Surrogate-model predictions

## alpha-alumina, (Sn_Al + Ge_Al) complex
surrogate HSE results
remark: shallow levels aren't counted
trap level Et − Ev (0/-2): 6.16 eV

## wurtzite AlN in P63mc, Fe on Al's site next to interstitial Mn
ML-HSE results
remark: shallow levels aren't counted
trap level Et − Ev (+1/0): 2.83 eV

## hafnon (hafnium silicate), (Ti_Hf + Ta_Si) complex
surrogate HSE results
remark: shallow levels aren't counted
trap level Et − Ev (-2/-3): 6.62 eV

## α-quartz silica in P3_221, (F_i + Zn_Si) complex
surrogate HSE results
remark: shallow levels aren't counted
trap level Et − Ev (+1/0): 0.68 eV

## 3C-SiC in F-43m, Be on Si's site next to Sb on C's site
estimated HSE results
remark: shallow levels aren't counted
trap level Et − Ev (+1/0): 0.53 eV

## CaF2 (calcium fluoride) in Fm-3m, (Cl_i + Ti_Ca) complex
surrogate HSE results
remark: shallow levels aren't counted
trap level Et − Ev (+1/0): 5.09 eV

## wurtzite gallium nitride in P6_3mc, (Li_i + Mo_Ga) complex
ML-HSE results
remark: shallow levels aren't counted
trap level Et − Ev (+2/+1): 1.98 eV

## zinc-blende GaAs in F-43m, N on As's site next to Re on Ga's site
ML-predicted HSE results
remark: shallow levels aren't counted
trap level Et − Ev (+1/0): 0.47 eV

## diamond cubic silicon, (Co_i + Ag_Si) complex
surrogate HSE results
remark: shallow levels aren't counted
trap level Et − Ev (0/-1): 0.8 eV

## zinc-blende SiGe, (Se_Si + P_Ge) complex, ordered alloy
ML-estimated HSE results
remark: shallow levels aren't counted
trap level Et − Ev (0/-1): 1.06 eV

## diamond-cubic Ge in Fd-3m, interstitial K next to interstitial Na
ML-estimated HSE results
remark: shallow levels aren't counted
trap level Et − Ev (+2/0): 0.65 eV

## c-boron arsenide, (Mo_B + F_As) complex
estimated HSE results
remark: shallow levels aren't counted
trap level Et − Ev (0/-1): 1.39 eV

## rhombohedral perovskite lanthanum aluminate, (P_Al + Mo_La) complex
estimated HSE results
remark: shallow levels aren't counted
trap level Et − Ev (0/-1): 4.54 eV

## ferroelectric orthorhombic hafnium oxide, (N_i + Nb_Hf) complex
ML-HSE results
remark: shallow levels aren't counted
trap level Et − Ev (+3/+2): 1.66 eV

## HfZrO4 (HZO) in Pc, (Te_O + P_O) complex, ordered alloy
surrogate HSE results
remark: shallow levels aren't counted
trap level Et − Ev (+5/+3): 2.02 eV

## wurtzite zinc oxide, vanadium interstitial defect paired with a H interstitial defect
estimated HSE results
remark: shallow levels aren't counted
trap level Et − Ev (+3/+2): 1.35 eV

## hexagonal La2O3 in P-3m1, Cl on O's site next to interstitial Co
ML-estimated HSE results
remark: shallow levels aren't counted
trap level Et − Ev (+1/0): 4.49 eV

## bixbyite In2O3 in Ia-3, B on In's site next to Cd on In's site
estimated HSE results
remark: shallow levels aren't counted
trap level Et − Ev (+2/+1): 0.23 eV

## beta-Ga2O3 in C2/m, S on O's site next to interstitial Cu
estimated HSE results
remark: shallow levels aren't counted
trap level Et − Ev (+4/+2): 1 eV

## bixbyite yttrium oxide, (Lu_Y + C_O) complex
ML-predicted HSE results
remark: shallow levels aren't counted
trap level Et − Ev (0/-1): 3.34 eV

## monoclinic zirconia, (Zr_i + Mg_Zr) complex
estimated HSE results
remark: shallow levels aren't counted
trap level Et − Ev (+2/+1): 3.81 eV

## rutile SnO2 in P42/mnm, Sb on Sn's site next to interstitial Ni
ML-HSE results
remark: shallow levels aren't counted
trap level Et − Ev (+2/+1): 2.02 eV

## h-BN in P63/mmc, N on B's site next to Ta on B's site
estimated HSE results
remark: shallow levels aren't counted
trap level Et − Ev (-1/-2): 5.04 eV

## α-quartz germanium dioxide in P3_121, (W_Ge + C_O) complex
estimated HSE results
remark: shallow levels aren't counted
trap level Et − Ev (+4/+2): 0.8 eV